Neural-network predictions for known or invented materials:

With ML-r2SCAN+rVV10 with HSE06 band edges, we obtain for the point defect Zn(Se) in monoclinic In6Se7 in P21/m, No. 11 (at the allowed chemical potentials that minimize its formation energy) (remark: further charges may be stable) a formation energy (EF = Eg/2) of 1.7 eV.
Calculations on the point defect Se(i) in monoclinic bismuth selenide in C2/m, No. 12 (at the allowed chemical potentials that minimize its formation energy) with ML-r2SCAN+rVV10 with HSE06 band edges (remark: further charges may be stable) yield a formation energy (EF = Eg/2) of 1.1 eV.
With an ML model of the study of a defect (r2SCAN, against HSE06's band edges), we obtain for interstitial H in Li2MoO4 in R-3 (remark: further charges may be stable) an E_f(defect) at EF = (EV + EC)/2 for the most favorable chemical potentials of 0.7 eV.
With an ML model of the study of a defect (r2SCAN, against HSE06's band edges, with one trapped carrier's self-interaction removed), we obtain for O on N's site in MgBe2N2 in Ibam (remark: further charges may be stable) an E_f(defect) at EF = (EV + EC)/2 for the most favorable chemical potentials of 0.4 eV.
With an ML model of the study of a defect (r2SCAN, against HSE06's band edges), we obtain for the point defect Na(i) in hexagonal gallium nitride in P63mc, No. 186 (remark: further charges may be stable) an E_f(defect) at EF = (EV + EC)/2 for the most favorable chemical potentials of 3.4 eV.
Calculations on the point defect V(Ag) in orthorhombic AgCuMgSe4Sn in Fmm2, No. 42 (at the allowed chemical potentials that minimize its formation energy) with ML-r2SCAN+rVV10 with HSE06 band edges (remark: further charges may be stable) yield a formation energy (EF = Eg/2) of 0.5 eV.
Calculations on the point defect As(i) in monoclinic As2Li6Na3O12V in C2, No. 5 (at the allowed chemical potentials that minimize its formation energy) with ML-r2SCAN with HSE06 band edges (remark: further charges may be stable) yield a formation energy (EF = Eg/2) of 3.9 eV.
Calculations on the point defect V(O) in triclinic HfO8Ti3 in P-1, No. 2 (at the allowed chemical potentials that minimize its formation energy) with ML-r2SCAN with HSE06 band edges (remark: further charges may be stable) yield a formation energy (EF = Eg/2) of -1.1 eV.
Calculations on Al on Ca's site in Ca3AlP3 in Pnma (in the growth that favours it most) with ML-r2SCAN with HSE06 band edges (remark: further charges may be stable) yield a formation energy (EF = Eg/2) of 0.8 eV.
With ML-r2SCAN+rVV10 with HSE06 band edges, we obtain for the point defect Hf(Se) in hexagonal tungsten diselenide in P63/mmc, No. 194 (at the allowed chemical potentials that minimize its formation energy) (remark: further charges may be stable) a formation energy (EF = Eg/2) of 4.5 eV.
With ML-r2SCAN with HSE06 band edges, we obtain for the point defect V(O) in monoclinic nickel diselenite in C2/c, No. 15 (at the allowed chemical potentials that minimize its formation energy) (remark: further charges may be stable) a formation energy (EF = Eg/2) of 1.5 eV.
With ML-r2SCAN with HSE06 band edges, we obtain for Li on Ca's site in SrCa7Se3O17 in Ccce (in the growth that favours it most) (remark: further charges may be stable) a formation energy (EF = Eg/2) of 0.6 eV.
Calculations on the point defect Ag(i) in rhombohedral Ag3As2Cs3 in R-3m, No. 166 (at the allowed chemical potentials that minimize its formation energy) with ML-r2SCAN+rVV10 with HSE06 band edges (remark: further charges may be stable) yield a formation energy (EF = Eg/2) of 1.4 eV.
Calculations on Ga vacancy in CaGa2Se4 in Cccm (in the growth that favours it most) with ML-r2SCAN+rVV10 with HSE06 band edges (remark: further charges may be stable) yield a formation energy (EF = Eg/2) of 1.8 eV.
Calculations on the point defect V(O) in monoclinic CaLaMgO6Ta in Pc, No. 7 (at the allowed chemical potentials that minimize its formation energy) with ML-r2SCAN with HSE06 band edges (remark: further charges may be stable) yield a formation energy (EF = Eg/2) of -0.3 eV.
Calculations on the point defect O(i) in monoclinic O14S4Te in P21/c, No. 14 (at the allowed chemical potentials that minimize its formation energy) with ML-r2SCAN with HSE06 band edges (remark: further charges may be stable) yield a formation energy (EF = Eg/2) of 1.5 eV.
With ML-r2SCAN with HSE06 band edges, we obtain for the point defect W(Nb) in tetragonal AsNbO5 in P4/n, No. 85 (at the allowed chemical potentials that minimize its formation energy) (remark: further charges may be stable) a formation energy (EF = Eg/2) of -0.6 eV.
Calculations on the point defect Rb(i) in tetragonal Hg3Rb2Te4 in I41, No. 80 (at the allowed chemical potentials that minimize its formation energy) with ML-r2SCAN+rVV10 with HSE06 band edges (remark: further charges may be stable) yield a formation energy (EF = Eg/2) of 1.1 eV.
With an ML model of the study of a defect (r2SCAN, against HSE06's band edges), we obtain for interstitial H in CaF2 in Fm-3m (remark: further charges may be stable) an E_f(defect) at EF = (EV + EC)/2 for the most favorable chemical potentials of 1.9 eV.
Calculations on the point defect Si(Se) in cubic Cd3Se4Zn in P-43m, No. 215 (at the allowed chemical potentials that minimize its formation energy) with ML-r2SCAN+rVV10 with HSE06 band edges (remark: further charges may be stable) yield a formation energy (EF = Eg/2) of 2.8 eV.
Calculations on interstitial Be in GaTa3O9 in P21/m with an ML model of the study of a defect (r2SCAN, against HSE06's band edges, with one trapped carrier's self-interaction removed) (remark: further charges may be stable) yield an E_f(defect) at EF = (EV + EC)/2 for the most favorable chemical potentials of -2.1 eV.
With an ML model of the study of a defect (r2SCAN, against HSE06's band edges, with one trapped carrier's self-interaction removed), we obtain for the point defect P(S) in monoclinic Be2MgS3 in Cc, No. 9 (remark: further charges may be stable) an E_f(defect) at EF = (EV + EC)/2 for the most favorable chemical potentials of 1.2 eV.
Calculations on the point defect Ga(Ti) in tetragonal O7Sr3Ti2 in I4/mmm, No. 139 with an ML model of the study of a defect (r2SCAN, against HSE06's band edges) (remark: further charges may be stable) yield an E_f(defect) at EF = (EV + EC)/2 for the most favorable chemical potentials of -0.1 eV.
With an ML model of the study of a defect (r2SCAN, against HSE06's band edges), we obtain for Ge on S's site in MgS in Fm-3m (remark: further charges may be stable) an E_f(defect) at EF = (EV + EC)/2 for the most favorable chemical potentials of 2.9 eV.